## Ga7AlN8 in Cm
ML-HSE results
clamped-ion dielectric permittivity ε(∞): 5.04

## Rb3AgSi4 in Pmmn
ML-r²SCAN results
clamped-ion dielectric permittivity ε(∞): 6.89